{"formula": "(310) NbTl3S4 surface", "sg": "I-43m", "case": "from the bulk band edges", "xc": "ML-HSE06", "E_vac − E_VBM [eV]": 6.24}
{"formula": "(001) WNiTbNaO6 surface", "sg": "P2_1", "case": "from the bulk band edges", "xc": "ML-HSE06", "remark": "4f levels left out", "E_vac − E_VBM [eV]": 5.89}
{"formula": "(001) AlZn2AgTe4 surface", "sg": "I-42m", "case": "from the bulk band edges", "xc": "ML-HSE06", "E_vac − E_VBM [eV]": 5.47}
{"formula": "(001) VGaBr3 surface", "sg": "P-1", "case": "from the bulk band edges", "xc": "ML-r2SCAN+U+rVV10", "E_vac − E_VBM [eV]": 5.36}